Rh(111)/CeO2(111) (fluorite type) interface by ML-r2SCAN+rVV10 (remark: this method failed a lab check) -> W_sep 1.79 J/m2